Machine-learning estimates, not calculations

BaZnF4 (010) deposited on tetragonal GeO2 (100) was studied in estimated r2SCAN+rVV10, where its work of separation per unit area equals 0.89 J/m^2.

Within estimated r2SCAN+rVV10, Im-3m Fe(110) on Pm-3m SrTiO3(110) (remark: this method failed a lab check: work of separation) is found to have a work of separation per unit area of 1.61 J/m^2.

Within estimated r2SCAN+rVV10, TeO2 (100) deposited on Ba2ZrS4 (001) is found to have a work of separation per unit area of 0.7 J/m^2.

Within estimated r2SCAN+rVV10, Tm (0001) deposited on Li (100) is found to have a work of separation per unit area of 1.44 J/m^2.

NbO (100) deposited on GaP (110) was studied in estimated r2SCAN+rVV10 (remark: this method failed a lab check: work of separation), where its work of separation per unit area equals 2.08 J/m^2.

Within estimated r2SCAN+rVV10, WB (112) deposited on Cu (111) is found to have a work of separation per unit area of 3.45 J/m^2.

CaCd2As2 (0001) deposited on PbSe (111) was studied in estimated r2SCAN+rVV10, where its work of separation per unit area equals 0.63 J/m^2.

Within estimated r2SCAN+rVV10, ZnSe (100) deposited on La2TiO5 (100) is found to have a work of separation per unit area of 1.18 J/m^2.

Within estimated r2SCAN+rVV10, PdAs2 (100) deposited on ZrGe2 (010) is found to have a work of separation per unit area of 2.34 J/m^2.

SnSe (100) [Pnma] deposited on Y2SiO5 (11-1) was studied in estimated r2SCAN+rVV10, where its work of separation per unit area equals 0.69 J/m^2.

Within estimated r2SCAN+rVV10, MoP2 (010) deposited on CrB (111) is found to have a work of separation per unit area of 2.3 J/m^2.

LuMg (110) deposited on NdHg (110) was studied in estimated r2SCAN+rVV10, where its work of separation per unit area equals 2.21 J/m^2.

Within estimated r2SCAN+rVV10, Mo2GaC (10-12) deposited on CsAgO (110) (remark: this method failed a lab check: work of separation) is found to have a work of separation per unit area of 1.11 J/m^2.

Within estimated r2SCAN+rVV10, I4/mcm Mo2B(001) on P63/mmc WSe2(0001) (remark: this method failed a lab check: work of separation) is found to have a work of separation per unit area of 1.49 J/m^2.

BaPd (010) deposited on CaO (100) was studied in estimated r2SCAN+rVV10 (remark: this method failed a lab check: work of separation), where its work of separation per unit area equals 0.4 J/m^2.

Within estimated r2SCAN+rVV10, Sb2Te (0001) deposited on SiSe2 (100) (remark: this method failed a lab check: work of separation) is found to have a work of separation per unit area of 0.17 J/m^2.